Surrogate-model predictions

Calculations on lead iodide (0001) (P6_3mc) grown on SrZnF4(001) (I4_1/a) with ML-predicted r2SCAN+rVV10 yield a separation work of 0.23 J m-2.
With ML-predicted r2SCAN+rVV10, we obtain for VRh3(100) (Pm-3m) grown on K2Pt(111) (Fm-3m) (remark: this method failed a lab check: work of separation) a separation work of 1.97 J m-2.